Estimates, from a fitted model

Columns: ML-estimated dielectric constant ε_∞; ML-estimated band gap energy [eV]; ML-estimated formation energy [eV/atom]
DyTe2Tl | 9.3 0.95 -1.2